Surrogate-model predictions

## InGaAs2 [P-4m2], W_int carrying total charge +4, ordered zinc-blende
ML-predicted r2SCAN results
migration barrier: 1.41 eV